According to ML-r2SCAN meta-GGA, Sr2Cu2C3 in C2/m has an interband ε2 (0.75 eV) of 16.3. According to ML-r2SCAN meta-GGA, Au₄PtZn₃ in #139 has an interband ε2 (0.75 eV) of 53. According to ML-r2SCAN meta-GGA, CaCu₂Ga₂ in #139 has an interband ε2 (0.75 eV) of 28.7. According to ML-r2SCAN meta-GGA, HfGa2Zn in I-4m2 has an interband ε2 (0.75 eV) of 18.8. At the ML-r2SCAN meta-GGA level, Ca₂Ge₃Rh₄Sb in #115 shows an interband ε2 (0.75 eV) of 55. According to ML-r2SCAN meta-GGA, MgN₆P₃Sc₂ in #12 has an interband ε2 (0.75 eV) of 1.56. At the ML-r2SCAN meta-GGA level, Au₂CoY₄Zn in #166 shows an interband ε2 (0.75 eV) of 46.2. At the ML-r2SCAN meta-GGA level, Fe₃Sc₂Ta in #194 shows an interband ε2 (0.75 eV) of 50.2. At the ML-r2SCAN meta-GGA level, BaMgPb₁₁ in #12 shows an interband ε2 (0.75 eV) of 88. At the ML-r2SCAN meta-GGA level, BaMg4Ag2 in P42/mnm shows an interband ε2 (0.75 eV) of 54. According to ML-r2SCAN meta-GGA, Li2HgPb in Cmcm has an interband ε2 (0.75 eV) of 40.4. According to ML-r2SCAN meta-GGA, Ba₅La₂Mg₃Zn₁₅ in #166 has an interband ε2 (0.75 eV) of 63. At the ML-r2SCAN meta-GGA level, Al₈Pt₃Sc₃ in #12 shows an interband ε2 (0.75 eV) of 47.3. According to ML-r2SCAN meta-GGA, Hf₆PdSn in #123 has an interband ε2 (0.75 eV) of 60. According to ML-r2SCAN meta-GGA, Cu₂NiPd₃ in #11 has an interband ε2 (0.75 eV) of 58. At the ML-r2SCAN meta-GGA level, Au₅ScZn₄ in #123 shows an interband ε2 (0.75 eV) of 52. At the ML-r²SCAN+rVV10 level, Ni₂S₂SeV in #11 shows an interband ε2 (0.75 eV) of 16.4. According to ML-r²SCAN+rVV10, TaTe₄Ti in #12 has an interband ε2 (0.75 eV) of 23.0. At the ML-r2SCAN meta-GGA level, In₁₂RhY₄ in #229 shows an interband ε2 (0.75 eV) of 66. According to ML-r2SCAN meta-GGA, FeGe₂Ni₄ in #166 has an interband ε2 (0.75 eV) of 47.8. According to ML-r2SCAN meta-GGA, Li₂ScSr₃ in #65 has an interband ε2 (0.75 eV) of 39.1. According to ML-r²SCAN+rVV10, Ni3CoS8 in C2/m has an interband ε2 (0.75 eV) of 23.6. According to ML-r2SCAN meta-GGA, Ag₄BaMg₆Y₃ in #2 has an interband ε2 (0.75 eV) of 58. At the ML-r2SCAN meta-GGA level, La₂NiSn₈ in #123 shows an interband ε2 (0.75 eV) of 84. According to ML-r2SCAN meta-GGA, Rh₇Si₂Sr₃ in #166 has an interband ε2 (0.75 eV) of 65. At the ML-r2SCAN meta-GGA level, Al₂AuHf₆ in #189 shows an interband ε2 (0.75 eV) of 26.6. According to ML-r2SCAN meta-GGA, IrMo₁₂Pd₃ in #47 has an interband ε2 (0.75 eV) of 99. According to ML-r2SCAN meta-GGA, C₁₃Cd₃Mo₁₄ in #164 has an interband ε2 (0.75 eV) of 44.4. At the ML-r2SCAN meta-GGA level, Al₂Ca in #191 shows an interband ε2 (0.75 eV) of 11.5. At the ML-r2SCAN meta-GGA level, Mg6Mn2Zn3SnPt8 in R3 shows an interband ε2 (0.75 eV) of 61. According to ML-r2SCAN meta-GGA, Nb4Al2CN in P-3m1 has an interband ε2 (0.75 eV) of 29.5. At the ML-r2SCAN meta-GGA level, AuRh2Sb4 in R-3m shows an interband ε2 (0.75 eV) of 36.5.